* dysprosium copper tin sulfide Dy₃CuSnS₇ in Pna2₁, no. 33: ML-r2SCAN shifted to the HSE06 gap (remark: 4f levels left out) estimated optical absorption onset relative to Eg 0.16 eV
* strontium silver fluoride Sr₂AgF₆ in P1̄, no. 2: ML-r2SCAN shifted to the HSE06 gap estimated optical absorption onset relative to Eg 0.14 eV
* Li₃Ag(SO₄)₂ in P3̄m1, no. 164: ML-r2SCAN shifted to the HSE06 gap estimated optical absorption onset relative to Eg 1.16 eV
* Cs3MgMn2F9 in P-3m1: ML-r2SCAN+U shifted to the HSE06 gap estimated optical absorption onset relative to Eg 0.99 eV
* Rb₂Y₃BO₄N₂ in Pna2₁, no. 33: ML-r2SCAN shifted to the HSE06 gap estimated optical absorption onset relative to Eg 0.56 eV
* Pu10(O2)(PO4)6 in P-3: ML-r2SCAN shifted to the HSE06 gap estimated optical absorption onset relative to Eg 0.04 eV
* C₁₀H₉Cl₄N₃Pa in P2₁/m, no. 11: ML-r2SCAN+rVV10 shifted to the HSE06 gap estimated optical absorption onset relative to Eg 0.15 eV
* GdZnAsO in R-3m: ML-r2SCAN shifted to the HSE06 gap estimated optical absorption onset relative to Eg 0.50 eV